Surrogate-model predictions

Crystal  Method  Work of separation W_sep [J/m^2]
R-3 YI3(0001) on P-3m1 CaZn2As2(0001)  ML-estimated r2SCAN+rVV10  0.28